Estimates from a network trained on simulations for real and hypothetical materials (not first-principles results):

Calculations on the CaSnO3–Y0.5La0.5GaO3 heterointerface, coherently strained to (001)-oriented KTaO3 with an ML model of a dielectric-dependent hybrid with spin–orbit coupling (remark: this method failed a lab check) yield a hole barrier from the first layer into the second of -0.70 eV.
With an ML model of a dielectric-dependent hybrid with spin–orbit coupling, we obtain for the Y0.5La0.5ScO3–KTaO3 heterointerface, coherently strained to (001)-oriented SrZr0.5Ti0.5O3 (remark: this method failed a lab check) a hole barrier from the first layer into the second of -0.05 eV.
With an ML model of a dielectric-dependent hybrid with spin–orbit coupling, we obtain for the KSb0.5Ta0.5O3–PbHfO3 heterointerface, coherently strained to (001)-oriented KNbO3 (remark: this method failed a lab check) a hole barrier from the first layer into the second of -1.22 eV.
Calculations on the PbZrO3–YInO3 heterointerface, coherently strained to (001)-oriented PrScO3 with an ML model of a dielectric-dependent hybrid with spin–orbit coupling (remark: this method failed a lab check) yield a hole barrier from the first layer into the second of 0.69 eV.
Calculations on the SrTi0.75Sn0.25O3–NaTaO3 heterointerface, coherently strained to (001)-oriented BaTiO3 with an ML model of a dielectric-dependent hybrid with spin–orbit coupling (remark: this method failed a lab check) yield a hole barrier from the first layer into the second of 0.17 eV.
Calculations on the Sr0.5Ba0.5TiO3–PbTiO3 heterointerface, coherently strained to (001)-oriented PbHfO3 with an ML model of a dielectric-dependent hybrid with spin–orbit coupling (remark: this method failed a lab check) yield a hole barrier from the first layer into the second of -0.60 eV.
Calculations on the YSc0.5Al0.5O3–Ag0.5Na0.5SbO3 heterointerface, coherently strained to (001)-oriented Na0.5Ag0.5SbO3 with an ML model of a dielectric-dependent hybrid with spin–orbit coupling (remark: this method failed a lab check) yield a hole barrier from the first layer into the second of -0.81 eV.
With an ML model of a dielectric-dependent hybrid with spin–orbit coupling, we obtain for K0.5Na0.5Ta0.5Sb0.5O3/Ca0.5Pb0.5Sn0.25Ti0.75O3 on Ba0.5Sr0.5TiO3(001) (remark: this method failed a lab check) a hole barrier from the first layer into the second of -1.67 eV.
With an ML model of a dielectric-dependent hybrid with spin–orbit coupling, we obtain for the NaNbO3–CaGe0.5Zr0.5O3 heterointerface, coherently strained to (001)-oriented SrTiO3 (remark: this method failed a lab check) a hole barrier from the first layer into the second of 0.40 eV.
Calculations on KTa0.5Nb0.5O3/NaNbO3 on YScO3(001) with an ML model of a dielectric-dependent hybrid with spin–orbit coupling (remark: this method failed a lab check) yield a hole barrier from the first layer into the second of -0.05 eV.
With an ML model of a dielectric-dependent hybrid with spin–orbit coupling, we obtain for the β-Ga1.25Al0.75O3–β-In0.25Al0.75GaO3 heterointerface, coherently strained to (−201)-oriented β-AlIn0.5Ga0.5O3 (remark: this method failed a lab check) a hole barrier from the first layer into the second of -0.10 eV.
Calculations on the KTaO3–Ag0.5Na0.5TaO3 heterointerface, coherently strained to (001)-oriented SrTiO3 with an ML model of a dielectric-dependent hybrid with spin–orbit coupling (remark: this method failed a lab check) yield a hole barrier from the first layer into the second of -0.73 eV.